Neural-network predictions for materials that may not exist (not first-principles results):

1. CuIn$_2$SO$_6$ (space group P1): ML-r2SCAN+U largest spin moment within a sphere 0.6 μB
2. La$_6$Ga$_3$Cu$_3$Ni$_2$ (space group Pmc2$_1$): ML-r2SCAN largest spin moment within a sphere 0.2 μB
3. Ca2AsFeS5 (space group Pnma): ML-HSE06 estimated band gap with spin-orbit coupling 2.1 eV
4. InSb (100) (F$\bar{4}$3m) on a CuBS$_2$ (101) (I$\bar{4}$2d) substrate: ML-r2SCAN+rVV10 shortest distance across 2.5 Å
5. Y$_6$FeSe$_2$ (space group P$\bar{6}$2m): ML-r2SCAN permittivity at 633 nm (ε1) -1
6. Rb$_2$La$_5$ThPbSe$_{11}$ (space group P2/m): ML-r2SCAN+rVV10 formation energy with spin-orbit coupling -2.0 eV/atom
7. Immm V3B4(110) on I4/mmm Sr2TiO4(001): ML-r2SCAN+rVV10 shortest distance across 1.7 Å
8. Ca$_5$CuO$_6$ (space group C2/m): ML-r2SCAN and HSE06 ionic permittivity 16